Estimated by a model fitted to DFT

[surrogate HSE06] monoclinic HfO2 (P21/c), Te on O's site next to interstitial Cu: pair binding energy (neutral defects, energy released on pairing) = 0.78 eV
[estimated HSE06] wurtzite gallium mononitride, complex of Ga-site Mn and a Na interstitial: pair binding energy (neutral defects, energy released on pairing) = 2.27 eV
[estimated HSE06] α-quartz silicon(IV) oxide (P3221), complex of O-site I and a Li interstitial: pair binding energy (n-type limit, EF = Ec, energy released on pairing) = 1.36 eV
[ML-estimated HSE06] diamond cubic elemental silicon, complex of a substitutional Ba atom and a substitutional S atom: pair binding energy ((Ba_Si–S_Si)^{+2} from Ba_Si^{0} + S_Si^{+2}, energy released on pairing) = 2.01 eV
[ML-HSE06] 4H-carborundum (P63mc), complex of Si-site Hf and Si-site Ti: pair binding energy (neutral defects, energy released on pairing) = 0.09 eV
[surrogate HSE06] ordered Hf0.5Zr0.5O2 (Pc), complex of Hf-site Ca and O-site N, atomically ordered alloy: pair binding energy ((Ca_Hf–N_O)^{0} from Ca_Hf^{-2} + N_O^{+2}, energy released on pairing) = 1.11 eV
[ML-HSE06] β-gallium sesquioxide (C2/m), complex of Ga-site Be and a N interstitial: pair binding energy ((Be_Ga–N_i)^{+3} from Be_Ga^{+1} + N_i^{+2}, energy released on pairing) = 1.29 eV